Machine-learning estimates, not calculations

ML-estimated HSE gives Y migration by the vacancy mechanism in SiC in F-43m (3C, on Si's site, paired with a vacancy of Si, charge +3) a migration barrier of 5.96 eV.

ML-HSE predicts that K_i–Te_O in sinoite (disilicon dinitride oxide) has an association energy (neutral pair from neutral constituents, energy cost of separating the pair) of 1.14 eV.

ML-predicted HSE predicts that diffusion of interstitial Zr in silicon in Fd-3m, #227 (diamond-cubic, 1+ charge state) has a migration barrier of 2.36 eV.

ML-estimated HSE predicts that Co_i–Al_Cd in zinc blende cadmium telluride in F-43m, #216 has an association energy ((Al_Cd–Co_i)[2+] from Al_Cd[+] + Co_i[+], energy cost of separating the pair) of -0.28 eV.

ML-estimated HSE gives Y_Al–Te_N in wurtzite aluminum nitride in P63mc, #186 an association energy ((Te_N–Y_Al)[-] from Te_N[-] + Y_Al[0], energy cost of separating the pair) of 0.55 eV.

ML-HSE predicts that Ce on O's site next to a vacancy of Ce in ceria (CeO2) in Fm-3m has an association energy ((Ce_O–V_Ce)[-] from Ce_O[3+] + V_Ce[4-], energy cost of separating the pair) of 4.68 eV.

surrogate r²SCAN gives N migration by the interstitial mechanism in BeO in P63mc (wurtzite, charge +3) a migration barrier of 2.31 eV.

ML-predicted HSE predicts that Si_La–Cd_La in rhombohedral perovskite LAO has an association energy ((Cd_La–Si_La)[2-] from Cd_La[-] + Si_La[-], energy cost of separating the pair) of 0.2 eV.

ML-HSE predicts that Ti_Ga–Li_Ga in wurtzite gallium(III) nitride in P63mc, #186 has an association energy ((Li_Ga–Ti_Ga)[+] from Li_Ga[0] + Ti_Ga[+], energy cost of separating the pair) of 0.36 eV.

estimated HSE predicts that V_Mg–Y_Mg in magnesia in Fm-3m, #225 has an association energy ((Y_Mg–V_Mg)[+] from Y_Mg[+] + V_Mg[0], energy cost of separating the pair) of 0.46 eV.

estimated HSE gives O_i–Fe_Al in alpha-aluminum oxide in R-3c, #167 an association energy ((Fe_Al–O_i)[4-] from Fe_Al[2-] + O_i[2-], energy cost of separating the pair) of -0.55 eV.

ML-HSE gives Fe_i–F_i in B4 zinc(II) oxide an association energy (neutral pair from neutral constituents, energy cost of separating the pair) of 2.75 eV.

ML-HSE gives Se_O–Se_O in bixbyite indium(III) oxide in Ia-3, #206 an association energy (Fermi energy at mid-gap, energy cost of separating the pair) of 0.89 eV.

ML-estimated HSE predicts that K_i–V_As in zinc blende gallium(III) arsenide has an association energy (Fermi energy at the conduction band edge, energy cost of separating the pair) of 1.07 eV.

ML-estimated HSE gives La_Hf–Be_Hf in baddeleyite-type hafnia an association energy ((Be_Hf–La_Hf)[+] from Be_Hf[+] + La_Hf[0], energy cost of separating the pair) of 1.73 eV.

ML-predicted HSE predicts that Co migration by the interstitial mechanism in GeO2 in P42/mnm (rutile, charge +2) has a migration barrier of 0.48 eV.

ML-estimated HSE gives N_i–V_Mo in molybdenite (molybdenum disulphide) in P63/mmc, #194 an association energy ((V_Mo–N_i)[2-] from V_Mo[2-] + N_i[0], energy cost of separating the pair) of 1.99 eV.

ML-estimated HSE gives Mg_Si–Mg_Si in zirconium orthosilicate in I41/amd, #141 an association energy ((Mg_Si–Mg_Si)[2-] from Mg_Si[-] + Mg_Si[-], energy cost of separating the pair) of 0.78 eV.

estimated HSE gives Fe migration by the vacancy mechanism in Sc2O3 in Ia-3 (bixbyite, on Sc's site, paired with a vacancy of Sc, charge -3) a migration barrier of 2.31 eV.

ML-estimated HSE gives C on N's site next to Cu on B's site in h-BN in P63/mmc an association energy ((C_N–Cu_B)[2-] from C_N[-] + Cu_B[-], energy cost of separating the pair) of 0.04 eV.

estimated r²SCAN predicts that diffusion of interstitial Ga in lanthana in P-3m1, #164 (hexagonal, 1- charge state) has a migration barrier of 0.69 eV.

ML-HSE gives Cu_i–Te_Ge in diamond-cubic germanium in Fd-3m, #227 an association energy ((Te_Ge–Cu_i)[+] from Te_Ge[2+] + Cu_i[+] + 2 e⁻, energy cost of separating the pair) of 0.01 eV.

ML-predicted HSE predicts that K_In–As_In in cubic indium(III) phosphide in F-43m, #216 (remark: shallow levels aren't counted) has a (+/0) defect level above the top of the valence band of 0.2 eV.

surrogate HSE gives vacancy-assisted diffusion of substitutional N on P sites in gallium(III) phosphide in F-43m, #216 (zinc-blende, 1- charge state) a migration barrier of 2.68 eV.

estimated r²SCAN gives vacancy-assisted diffusion of substitutional Ni on Co sites in cobalt in P63/mmc, #194 (hcp) a migration barrier of 0.81 eV.

ML-HSE predicts that Lu_Sn–Li_Sn in rutile stannic oxide in P42/mnm, #136 (remark: shallow levels aren't counted) has a (-/2-) defect level above the top of the valence band of 1.57 eV.

surrogate HSE predicts that Cu on Si's site next to Zr on Si's site in alpha-quartz SiO2 in P3221 has an association energy (Fermi energy at mid-gap, energy cost of separating the pair) of 0.46 eV.

estimated HSE gives V_N–Fe_Si in β-silicon nitride (remark: shallow levels aren't counted) a (-/2-) defect level above the top of the valence band of 3.91 eV.

ML-HSE predicts that Ba on Zn's site next to a vacancy of Ga in InGaZnO4 in P2/m (an ordered alloy) (remark: shallow levels aren't counted) has a (0/3-) defect level above the top of the valence band of 1.91 eV.

ML-predicted HSE predicts that Ni on Zr's site next to Ta on Zr's site in monoclinic ZrO2 in P21/c has an association energy (neutral pair from neutral constituents, energy cost of separating the pair) of 3.31 eV.

ML-estimated HSE predicts that Cu_i–V_C in cubic diamond (carbon) has an association energy (neutral pair from neutral constituents, energy cost of separating the pair) of 7.04 eV.

estimated HSE gives diffusion of interstitial Re in ordered Hf0.5Zr0.5O2 in Pc, #7 (ordered ferroelectric, neutral charge state) a migration barrier of 1.87 eV.